Learned estimates of DFT results

- intermetallic Zr5ZnNb4 [P4/mmm, tetragonal]: ML-DFT (r2SCAN) figure of merit ρ0λ 8.7 ×10⁻¹⁶ Ω m²
- intermetallic TiPtZn2 [P31m, trigonal]: ML-DFT (r2SCAN) figure of merit ρ0λ 23.5 ×10⁻¹⁶ Ω m²
- SmMn4Co8 [I4/mmm]: ML-DFT (r2SCAN) figure of merit ρ0λ 18.9 ×10⁻¹⁶ Ω m²
- Sr8Sb5Te [I-4, tetragonal]: ML-r2SCAN+rVV10 figure of merit ρ0λ 55.6 ×10⁻¹⁶ Ω m²
- Au5GeSi [P4/mmm, tetragonal]: ML-DFT (r2SCAN) figure of merit ρ0λ 13.1 ×10⁻¹⁶ Ω m²
- hafnium cobalt silicide (Hf3Co2Si3) [Cmcm, orthorhombic]: ML-DFT (r2SCAN) figure of merit ρ0λ 21.1 ×10⁻¹⁶ Ω m²
- Hf2TaMo [Immm]: ML-DFT (r2SCAN) figure of merit ρ0λ 9.5 ×10⁻¹⁶ Ω m²
- Nd7Sb2AuS8 [Cmcm]: ML-DFT (r2SCAN) figure of merit ρ0λ 72 ×10⁻¹⁶ Ω m²
- La4Y2Tl8Co9Cl4 [P1, triclinic]: ML-DFT (r2SCAN) figure of merit ρ0λ 66 ×10⁻¹⁶ Ω m²
- intermetallic La2PtZn5 [Cmcm, orthorhombic]: ML-DFT (r2SCAN) figure of merit ρ0λ 20.0 ×10⁻¹⁶ Ω m²
- intermetallic IrHfCu2Zn2 [P-3m1, trigonal]: ML-DFT (r2SCAN) figure of merit ρ0λ 11.6 ×10⁻¹⁶ Ω m²
- Hf2OsBi [P4/mmm]: ML-DFT (r2SCAN) figure of merit ρ0λ 13.3 ×10⁻¹⁶ Ω m²